Estimated by a model fitted to DFT

According to ML-estimated r2SCAN+rVV10, α-W(110) covered by MoSi2-type TaNi2(001) has a work of separation of 5.03 J/m².

At the ML-estimated r2SCAN+rVV10 level, F-43m ZnS(110) on R-3m YOF(0001) shows a work of separation of 0.29 J/m².

At the ML-estimated r2SCAN+rVV10 level, P21/c NdSe2(100) on Fm-3m MgO(100) shows a work of separation of 0.48 J/m².

According to ML-estimated r2SCAN+rVV10, hexagonal Ti2InN(10-10) covered by α-Al(100) has a work of separation of 1.59 J/m².

At the ML-estimated r2SCAN+rVV10 level, tetragonal BaTiO3(110) covered by cubic Cu3TaS4(110) shows a work of separation of 1.03 J/m².

According to ML-estimated r2SCAN+rVV10, P6/mmm YB2(11-20) on Fm-3m Ir(100) has a work of separation of 4.66 J/m².

At the ML-estimated r2SCAN+rVV10 level, cubic LuMg(111) covered by cubic Laves phase YNi2(111) shows a work of separation of 3.53 J/m².

According to ML-estimated r2SCAN+rVV10, the Ta(110)/HfSiO4(100) (zircon type) interface (remark: this method failed a lab check: a work of adhesion's change between two substrates) has a work of separation of 1.61 J/m².

At the ML-estimated r2SCAN+rVV10 level, cubic Fe(100) covered by marcasite-type NiSb2(101) shows a work of separation of 2.74 J/m².

According to ML-estimated r2SCAN+rVV10, α-Ta(100) covered by cubic Sc3InN(100) has a work of separation of 2.9 J/m².

At the ML-estimated r2SCAN+rVV10 level, tetragonal TiAl(110) covered by hcp Os(0001) shows a work of separation of 4.76 J/m².

At the ML-estimated r2SCAN+rVV10 level, cubic KCl(100) covered by orthorhombic Nb2B3(111) (remark: this method failed a lab check: work of separation) shows a work of separation of 0.63 J/m².